# ML estimates for possibly hypothetical materials

With ML-r²SCAN, we obtain for MoAl31S32 (Imm2) a shear modulus G of 30 GPa. With ML-r²SCAN, we obtain for AlLa (Pm-3m) a shear modulus G of 31 GPa.